Surrogate-model predictions (not calculations).

K3SrTeS3(20-1) (C2/m, monoclinic) by ML-r2SCAN meta-GGA → surface energy σ 0.24 J/m2
BaMn2O8 (P21/m, monoclinic) by ML-r2SCAN+U+rVV10 and HSE06 → optical dielectric constant 4.25
amorphous As82Mg18 oxide by ML-r2SCAN meta-GGA (remark: a learned potential made the glass) → formation energy -2.01 eV per atom
hexagonal NiSb(10-11) on a hexagonal Sr(0001) substrate, fit 3 by ML-r2SCAN+rVV10 (remark: this method failed a lab check) → interface separation energy 2.16 J/m2
Zn2SiON2 (Pnma) by ML-r2SCAN meta-GGA → K0 167 GPa
glassy silicon yttrium lanthanum oxynitride (Y/(Si+Y+La) = 0.36, La/(Si+Y+La) = 0.12, N/(N+O) = 0.17) by an ML model of a learned potential → ρ_mass 4.13 g/cm^3
Ti5Be2B8 (P2/m, monoclinic) by ML-r2SCAN meta-GGA → shear modulus μ 238 GPa
NbFe2 (Cmcm), (001) surface by ML-BEEF-vdW, on RPBE's structures → BEEF-vdW oxygen adsorption energy E_ads -1.85 eV
Sr2InGaO5 (Cmc21, orthorhombic) by an ML model of an optimally tuned hybrid with spin-orbit coupling → predicted E_gap 4.83 eV
Y3ScIn2 (Cmmm, orthorhombic) by ML-r2SCAN meta-GGA → intraband plasma frequency 2.25 eV
Sr2Pt2In (C2/c, monoclinic) by ML-r2SCAN+rVV10 → K0 69 GPa
SrSnO3 (I4/mcm), interstitial Sr by ML-r2SCAN with HSE06 band edges (remark: further charges may be stable) → (0/1+) donor level above the valence band 3.49 eV